Estimates, from a fitted model

For each compound: ML-estimated low-frequency dielectric constant; ML-estimated band gap [eV]
CeDy2MnPO4: 22, 1.08
NaAuBr4O12: 7.1, 2.84
EuTiVO6: 20, 2.86
Si3TeO8: 7.4, 5.13
RbScSe2O8: 8, 4.75
Y0.89VBi0.11O4: 13, 3.39
Zr3SiO8 (Pbcn): 19, 5.51
ZrTaO4: 26, 1.42